Estimates, from a fitted model

OK so CuEr2O4 has an ML-estimated high-frequency dielectric constant of 5.5.